Estimates, from a fitted model

For each compound: ML-estimated band gap [eV]; ML-estimated linear thermal expansion coefficient [10⁻⁶/K]; ML-estimated formation enthalpy per atom [eV/atom]; ML-estimated characteristic Debye temperature [kelvin]
AlCl6Cs2Na = 7.1, 37.4, -2.22, 204
F6PdSr = 2.9, 19.9, -2.49, 273
Ta1.84P0.16PdS6 (C2/m) = 1.0, 12.0, -0.84, 231
CoCs2H12O14S2 (P21/c) = 4.1, 25.7, -1.36, 272
K2Te0.3Se0.7I6 = 1.4, 39.9, -0.73, 114
Cs1.88K0.12SiAs2 = 1.6, 26.3, -0.57, 144
CrCu2MoO7 (P21/c) = 1.8, 8.7, -1.57, 363
AsCsEuS4 = 1.6, 21.2, -1.26, 172
TiSe1.96S0.04 = 0.08, 17.1, -1.22, 232
Br12NP2Sb = 2.6, 31.4, -0.39, 117
Sn0.62Te0.35Pb0.65Se0.38 = 0.26, 19.8, -0.31, 163
Ce0.77Gd0.23O1.9 = 3.2, 11.2, -3.80, 431
Ba0.2Sr0.8TcO3 = 1.1, 10.1, -2.46, 461
LaSb0.9Bi0.1S2Br2 = 2.2, 20.3, -1.43, 187
Ca2O5Te (C2/c) = 4.3, 10.8, -2.49, 506
Mo0.22W0.78S1.44Se0.56 = 1.9, 7.6, -0.85, 270
Zn0.94Ca0.06O = 3.3, 5.1, -1.87, 409
Na2In2Sn0.15Ge0.85Se6 = 2.4, 14.0, -0.78, 166
SrW0.6Mo0.4O4 = 4.4, 12.8, -2.75, 327
Ag2BeGeO4 = 2.5, 6.9, -1.53, 317
CsK2P = 1.1, 38.6, -0.40, 169
Tl3PS3 = 2.0, 23.7, -0.39, 121
H5PbC2SBrO6 = 3.9, 23.9, -1.01, 251
P0.7Sb0.3 = 0.46, 9.5, -0.03, 271
CsS6Te2 = 2.0, 27.7, -0.32, 156
BO3S3Y3 = 2.7, 10.1, -2.88, 380
Ba0.5Sr1.5ScSbO6 = 3.9, 8.3, -3.06, 530
InCuSe1.77S0.23 = 1.0, 8.8, -0.52, 225
CdAl1.8In0.2S4 = 3.7, 7.4, -1.16, 298
CoSbTe = 0.26, 10.7, -0.26, 332
S3Sb2SeTl2 = 1.5, 19.5, -0.34, 147
Cs2Mg0.06Hg5.94Se7 = 1.1, 18.7, -0.53, 127